Estimated by a model fitted to DFT

Mn_int [+2] in LaAlO3 (space group R-3c) (rhombohedral) was studied in ML-estimated r2SCAN, where its migration barrier equals 1.49 eV. Ni interstitial in the +3 charge state in wurtzite ZnO was studied in ML-HSE06, where its rate-limiting migration barrier equals 0.96 eV. Within ML-HSE06, B in interstitial configuration in the +1 charge state in GeO2 (α-quartz) is found to have a migration barrier of 1.61 eV. Diffusing Zr interstitials in the +1 charge state in zinc-blende ZnTe was studied in estimated r2SCAN, where its kinetic barrier to long-range diffusion equals 1.56 eV. Within ML-estimated HSE06, vacancy-mediated Se diffusion in ZrO2 (space group P21/c) (monoclinic, on O's site, paired with a vacancy of O, charge +2) is found to have an energy barrier for diffusion (excluding formation) of 2.53 eV. The H interstitial in the -1 charge state in TiO2 (rutile) was studied in ML-estimated r2SCAN, where its diffusion barrier equals 0.79 eV. Vanadium migration by the interstitial mechanism in GaAs (space group F-43m) (zinc-blende, charge +1) was studied in surrogate hybrid DFT (HSE06), where its migration barrier equals 1.06 eV. Interstitial P, q = +1 in AlN (space group P63mc) (wurtzite) was studied in ML-r2SCAN, where its migration energy equals 1.25 eV. Within estimated r2SCAN, Ta in interstitial configuration carrying total charge +1 in Y3Al5O12 (garnet) is found to have a diffusion barrier of 1.18 eV. Within estimated r2SCAN, Ga_Rh–V_Rh pair in fcc Rh is found to have a migration barrier of 1.76 eV. Vacancy-mediated nickel diffusion in SiC (space group F-43m) (3C, on C's site, paired with a vacancy of C, charge +2) was studied in ML-predicted HSE06, where its kinetic barrier to long-range diffusion equals 5.9 eV. Within surrogate HSE06, the 0 state of Cr in interstitial configuration in GaN (space group P63mc) (wurtzite) is found to have an activation energy for migration of 1.59 eV. Within estimated r2SCAN, I migration by the vacancy mechanism in W (space group Im-3m) (bcc, on W's site, paired with a vacancy of W) is found to have a migration energy of 2.19 eV. Interstitially diffusing S in the 0 charge state in ZnSe (space group F-43m) (zinc-blende) was studied in ML-predicted HSE06, where its migration energy equals 0.72 eV. The interstitial Pd atom carrying total charge +2 in monoclinic HfO2 was studied in ML-estimated r2SCAN, where its energy barrier for diffusion (excluding formation) equals 3.7 eV.